ML estimates for known or invented materials

| Compound | Space group | Method | Degree of spin polarisation at the Fermi energy [%] |
|---|---|---|---|
| Cr<sub>2</sub>IrNi<sub>5</sub> | Amm2 | ML-DFT (r2SCAN) | 35 |